Machine-learning estimates for known or invented materials (not simulated directly)

[ML-r²SCAN] amorphous Si72Ta24Ti4 oxide (remark: a learned potential made the glass): estimated gap with tail states = 4.0 eV
[ML-r²SCAN+D3] S₄₇As₃₇Sb₉Al₇ glass (remark: a learned potential made the glass): estimated gap without tail states = 1.7 eV